Machine-learning estimates, not calculations

| Formula | Functional | Remark | Work of separation [J/m²] |
|---|---|---|---|
| film of titanium dioxide (101) [I4_1/amd] on cubic boron phosphide (110) | ML-r2SCAN+rVV10 | - | 0.9 |
| I41/a CaWO4(101) on Pna21 ZnSiN2(100) | ML-r2SCAN+rVV10 | - | 1.4 |
| film of cubic lithium antimonide (111) on rhombohedral RbTbS2 (10-14) | ML-r2SCAN+rVV10 | - | 0.7 |
| film of fcc copper (111) on rhombohedral alumina (11-23) | ML-r2SCAN+rVV10 | this method failed a lab check: work of separation | 1.4 |
| film of hexagonal technetium (10-10) on cubic MgAg (100) | ML-r2SCAN+rVV10 | - | 2.8 |
| film of orthorhombic AuSn4 (110) on cubic SrPd2 (111) | ML-r2SCAN+rVV10 | - | 2.1 |
| film of palmierite-type barium orthovanadate (0001) on hexagonal silver cobalt oxide (0001) | ML-r2SCAN+rVV10 | - | 1.3 |
| film of oP10-CrB4 (101) on orthorhombic molybdenum trioxide (100) | ML-r2SCAN+rVV10 | this method failed a lab check: work of separation | 1.8 |